| compound | space group | system | theory | ΔEf [eV] |
|---|---|---|---|---|
| SrNi2B2N | I4/mmm, No. 139 | neutral Ni vacancy defect (Vac_Ni), Ni-rich | ML-r2SCAN | 1.55 |
| Ra2CdS3 | Pnma, No. 62 | neutral S vacancy defect (Vac_S), S-rich | ML-r2SCAN+rVV10 | 3.23 |